glassy Ti20.7Si16.4Al2O28.6N32.3 | ML-r2SCAN meta-GGA (remark: a learned potential made the glass) | static relative permittivity 18
CaCuSn2 (#63) | ML-r2SCAN meta-GGA | room-temperature resistivity 24 μΩ·cm
double perovskite Sr2LuNbO6, (10-2) surface plane | ML-r2SCAN meta-GGA | valence band maximum below the vacuum level 4.9 eV
Rb2Rh(FO3)6 (#148) | ML-r2SCAN meta-GGA | hole effective mass m_p* 17 m_0
RhIr3Zn4 (#123) | ML-r2SCAN meta-GGA | bulk modulus B 223 GPa
B2O3 (R-3c), neutral O vacancy, O-rich | ML-r2SCAN+U | formation energy 6.7 eV
amorphous Al2O3/largely disordered W3La interface, with 2 O/nm² at the interface | ML-r2SCAN meta-GGA (remark: a learned potential made the glass) | rigid work of separation 3.1 J m-2
Sr in Rh at 650 K | ML-r2SCAN meta-GGA | ΔG_seg at grain boundaries -1.8 eV
two-layer MgBi2Se4 | ML-r2SCAN+rVV10 (remark: this method failed a lab check) | interlayer separation energy 0.29 J m-2
SrPd2(100) contact on YOF(0001) | ML-r2SCAN+rVV10 with HSE06 band edges (remark: this method failed a lab check) | electron injection barrier 1.8 eV
In(101) on top of B-terminated ScB2(0001) (aluminium diboride structure) | ML-r2SCAN+rVV10 (remark: this method failed a lab check) | work of separation (WoS) 2.5 J m-2
BeCdSn2As4 (#82), point defect Si_As, in the growth that favours it most | ML-r2SCAN+rVV10 with HSE06 band edges (remark: further charges may be stable) | defect formation enthalpy with the Fermi energy at midgap 1.3 eV
Ba2ZrNb4SO12 (P21) | ML-r2SCAN meta-GGA (remark: without LO-TO splitting) | highest phonon wavenumber at q = 0 (without LO–TO splitting) 828 cm^-1
C13H19BrO2 (Cc) | ML-HSE06 hybrid DFT | estimated energy band gap 5.1 eV
glassy La23.1Al15.7Hf4.8O33.9N22.6 | ML-r2SCAN with HSE06's shift (remark: a learned potential made the glass; this method failed a lab check) | estimated Tauc optical gap 3.4 eV
MgMoSe4 (I41/a) | ML-r2SCANh | electronic part of the relative permittivity (ε_el) 9